## Mg15Sb3As2P5 (space group Ibam, No. 72)
ML-r2SCAN+rVV10 results
hole mass: 0.7 m_e

## Ca5P3O12F (space group P63/m, No. 176)
ML-r2SCAN results
hole mass: 9 m_e

## Ba2ZrSe5 (space group P21/c)
ML-r2SCAN+rVV10 results
hole mass: 1.3 m_e

## KSrPuBr6 (space group P-31c)
ML-r2SCAN+U+rVV10 results
hole mass: 28 m_e

## C10H18Bi3Br4O16P4 (space group P-1, No. 2)
ML-r2SCAN+rVV10 results
hole mass: 6 m_e

## NiLiRbP2 (space group Cmcm, No. 63)
ML-r2SCAN results
hole mass: 0.9 m_e

## SF8 (space group Cmcm, No. 63)
ML-r2SCAN+rVV10 results
hole mass: 10 m_e

## VSiAg3HgPtO8 (space group R3m)
ML-r2SCAN results
hole mass: 2.5 m_e

## Sr3H5At (space group Cmcm, No. 63)
ML-r2SCAN results
hole mass: 0.7 m_e

## BiLa2Na3Te6 (space group C2/m, No. 12)
ML-r2SCAN+rVV10 results
hole mass: 1.1 m_e

## NiLu2O5 (space group Cmcm, No. 63)
ML-r2SCAN+U results
hole mass: 1.8 m_e

## SnP2O7 (space group P21/c, No. 14)
an ML model of a calculation of effective masses (r2SCAN on HSE06's structure, without spin-orbit coupling) results
mean hole mass: 9 mₑ

## Tl3Mn3Rb4GeBr6Cl9 (space group P-1, No. 2)
ML-r2SCAN+U+rVV10 results
hole mass: 3.0 m_e

## Cr12Ga2Zn3Se24 (space group I-4m2, No. 119)
ML-r2SCAN results
hole mass: 3.1 m_e

## TiCaF5 (space group C2/c, No. 15)
ML-r2SCAN+U results
hole mass: 25 m_e

## tungsten bronze Nb5YK2O15
ML-r2SCAN results
hole mass: 3.0 m_e

## Tl(NO3)2 (space group P1)
ML-r2SCAN results
hole mass: 8 m_e

## Pb6H18Cl2N2O4 (space group P1, No. 1)
ML-r2SCAN+rVV10 results
hole mass: 0.8 m_e

## HfMg2S4 (space group Pnma, No. 62)
ML-r2SCAN results
hole mass: 1.1 m_e

## NaAuNpS3 (space group P21/m)
ML-r2SCAN results
hole mass: 1.8 m_e

## C5H9N2O8Nd (space group C2221)
ML-r2SCAN+rVV10 results
hole mass: 6 m_e

## Pa2I2Br3Cl9 (space group P1, No. 1)
ML-r2SCAN+rVV10 results
hole mass: 7 m_e

## WHfBaO6 (space group P312, No. 149)
ML-r2SCAN results
hole mass: 2.2 m_e

## DyKP4O12 (space group P21, No. 4)
ML-r2SCAN results
hole mass: 14 m_e

## NbFeZn2O6 (space group P4/m, No. 83)
ML-r2SCAN+U results
hole mass: 3.2 m_e

## Rb4NaLi3O4 (space group Cm)
ML-r2SCAN+rVV10 results
hole mass: 8 m_e

## Li6V2Cr2Co4O17 (space group P21)
ML-r2SCAN results
hole mass: 15 m_e

## In2Ba3Si3Te2S10 (space group Imm2, No. 44)
ML-r2SCAN results
hole mass: 1.9 m_e

## Ga2SrBa2P4 (space group Pnnm, No. 58)
ML-r2SCAN results
hole mass: 0.6 m_e

## EuK3Sb2O6 (space group P-3m1, No. 164)
ML-r2SCAN results
hole mass: 3.1 m_e

## Al5Y3O12 (space group Ia-3d, No. 230)
ML-r2SCAN results
hole mass: 4 m_e

## CuCs2Br3 (space group Pnma, No. 62)
ML-r2SCAN+rVV10 results
hole mass: 10 m_e